Output of a DFT surrogate for materials that may not exist (not calculations):

hexagonal Zr3P2N2 (space group #194) by ML-DFT-r2SCAN → estimated electronic band gap 0.0 eV
orthorhombic Zr3KO (space group #63) by ML-DFT-PBEsol → electrical resistivity at 300 K 61 μΩ·cm
Tm(10-10) [P63/mmc] on a NdTe(100) [Fm-3m] substrate by ML-r2SCAN+rVV10 (remark: this method failed a lab check) → work of interfacial separation 1.5 J m-2
glassy 37.9Al2O3-35.7TeO2-21.4ZrO2-5La2O3 (mol%) by ML-r2SCAN+rVV10 (remark: a learned potential made the glass) → material density 4.6 g/cm^3
tetragonal HgGa2Se4 (space group #82) by ML-r2SCAN+rVV10 → direction-averaged phonon thermal conductivity of the isotopically pure crystal at 300 K from the Boltzmann transport equation with r2SCAN 2.1 W/m·K
amorphous Hf56La29Sr15 oxide by ML-r2SCAN with HSE06's shift (remark: a learned potential made the glass; this method failed a lab check) → estimated E_g (Tauc) 5.4 eV
KLiHgTe2 (space group I-4m2), temperature: 300 by ML-r2SCAN+rVV10 → direction-averaged phonon thermal conductivity of the isotopically pure crystal at 300 K from the Boltzmann transport equation with r2SCAN 0.6 W/m·K
hexagonal Ca3Zn2O3S4 (space group #173) by ML-DFT-r2SCAN (remark: without LO-TO splitting) → highest optical phonon frequency at Γ 706 cm-1
Na(110) on SrSnO3(001) (orthorhombic perovskite structure) by ML-r2SCAN+rVV10 with HSE06 band edges → E_c − E_F at the interface -0.2 eV
Ca2SnMoO6 (space group P21/c) by ML-DFT-r2SCAN → high-frequency dielectric constant ε_∞ (r2SCAN) 5.1
monoclinic Ca3Al2SnO9 (space group #10) by ML-DFT-r2SCAN → bulk modulus B_0 166 GPa
BeC2 (space group Pna21), C vacancy, in the growth that favours it most by ML-r2SCAN with HSE06 band edges (remark: further charges may be stable) → formation energy for E_F in the middle of the band gap 3.1 eV
monoclinic Na2P2S6(10-1) slab (space group #11), from the bulk band edges by ML-r2SCAN+rVV10 → VBM depth below vacuum 6.0 eV
tetragonal Ag2MnSnTe4 (space group #121) by ML-DFT-HSE06 → estimated electronic band gap 0.8 eV
orthorhombic BaVC2 (space group #57) by ML-DFT-HSE06 → estimated electronic band gap 0.0 eV
ThN(100) [Fm-3m]/Bi2Sn2O7(110) [Fd-3m] by ML-r2SCAN+rVV10 with HSE06 band edges (remark: this method failed a lab check) → E_c − E_F at the interface 0.6 eV